Surrogate-model predictions

formula  space group  system  method  result
diamond cubic Si  Fd-3m  complex of the Si vacancy and an extra, interstitial Mn atom  estimated HSE06  binding energy (positive if they attract) (v_Si(-1) + Mn_i(0) → v_Si–Mn_i(-1)) 2.93 eV
alpha-quartz SiO2  -  complex of one Cu atom in an interstitial position and Re on the Si sublattice at nearest-neighbour separation  surrogate HSE06  binding energy of the -2 complex 0.57 eV
bulk hexagonal BN  -  substitutional beryllium on the boron sublattice next to a fluorine interstitial  ML-HSE06  complex binding energy for total charge -2 -0.56 eV
hexagonal GaN  -  niobium on the gallium site next to substitutional yttrium on the gallium sublattice  estimated HSE06  binding energy of the 0 complex 0.21 eV
molybdenite (MoS2)  P63/mmc  single Ta atom replacing Mo adjacent to one Ti atom in place of a host Mo atom  estimated HSE06  binding energy (positive if they attract) (between neutral defects) -0.04 eV
cubic GaP  -  complex of a Zr atom occupying a Ga site and an extra, interstitial F atom  surrogate HSE06  binding energy (positive if they attract) (Zr_Ga(0) + F_i(-1) → Zr_Ga–F_i(-1)) 0.56 eV
germanium  -  nearest-neighbor pair of tellurium replacing a germanium atom and nitrogen substituting for germanium  ML-predicted HSE06  energy gain upon N_Ge(-1) + Te_Ge(+2) → N_Ge–Te_Ge(+1) 1.77 eV
α-Al2O3  -  Ga in place of one Al atom paired with an extra, interstitial Cr atom  ML-HSE06  binding energy (positive if they attract) (Ga_Al(0) + Cr_i(+1) → Ga_Al–Cr_i(+1)) 0.13 eV
bixbyite In2O3  Ia-3  one Se atom in place of a host O atom paired with Ga substituting for O at nearest-neighbour distance  estimated HSE06  pair binding energy for a Fermi level at mid-gap 0.72 eV
4H-SiC  -  Sb_C-Cl_i pair  surrogate HSE06  binding energy (positive if they attract) (Fermi level at mid-gap) -0.3 eV
zinc-blende GaAs  F-43m  Mo on Ga's site next to Y on Ga's site  ML-HSE06  binding energy when E_F lies at mid-gap 0.11 eV
zinc-blende ZnS  F-43m  complex of W occupying one Zn site and N at an interstitial site at nearest-neighbour separation  estimated HSE06  binding energy (attraction positive) for W_Zn(0) + N_i(-1) → W_Zn–N_i(-1) 0.78 eV
wurtzite AlN  P63mc  single Cd atom replacing Al immediately neighbouring a single Si atom replacing Al  estimated HSE06  binding energy (positive if they attract) (Fermi level at the valence band's top) 0.04 eV
zinc-blende ZnSe  -  substitutional fluorine on the selenium sublattice next to a Mg_Zn substitution  ML-HSE06  binding energy (positive if they attract) (between neutral defects) 0.46 eV
rutile TiO2  -  Sc at a site normally held by Ti directly beside the Ga_Ti substitutional defect  estimated HSE06  binding energy with pair and constituents neutral 0.51 eV
alpha-BeO  -  C_Be-Ca_Be complex  estimated HSE06  binding energy (positive if they attract) (C_Be(-4) + Ca_Be(0) → C_Be–Ca_Be(-4)) 1.64 eV
wurtzite ZnO  -  nearest-neighbour configuration of a single As atom replacing Zn and La substituting for Zn  ML-predicted HSE06  defect-pair binding energy for As_Zn(+2) + La_Zn(+1) → As_Zn–La_Zn(+3) -0.76 eV
InGaZnO4  P2/m  V_Zn vacancy beside beryllium in place of one gallium atom, an ordered alloy  ML-HSE06  binding energy (positive if they attract) (between neutral defects) 1.14 eV
Hf0.5Zr0.5O2 in hafnia's polar orthorhombic form, with Hf and Zr in alternate (001) planes  -  Al_Hf-P_O pair  ML-predicted HSE06  Fermi-level-dependent binding energy at mid-gap 1.37 eV
hexagonal La2O3  -  W on La's site next to interstitial O  ML-estimated HSE06  binding energy associated with W_La(+1) + O_i(-2) → W_La–O_i(-1) 0.81 eV
SiGe, ordered as zinc blende (the real alloy is random)  -  boron substituting for silicon next to a nickel interstitial  ML-predicted HSE06  binding energy (positive if they attract) (B_Si(-1) + Ni_i(+1) → B_Si–Ni_i(0)) 0.52 eV
monoclinic ZrO2  -  complex of a Co interstitial and an extra, interstitial O atom  estimated HSE06  binding energy (positive if they attract) (Co_i(-1) + O_i(-2) → Co_i–O_i(-3)) 0.11 eV
beta-Ga2O3  -  Cu_Ga substitutional defect and Ga at an interstitial site side by side  estimated HSE06  binding energy of the +2 complex 2.5 eV
zinc-blende ZnTe  -  Ni_i defect and Li substituting for Zn on neighbouring sites  ML-HSE06  pair binding energy (Li_Zn(-1) + Ni_i(+2) → Li_Zn–Ni_i(+1)) 0.91 eV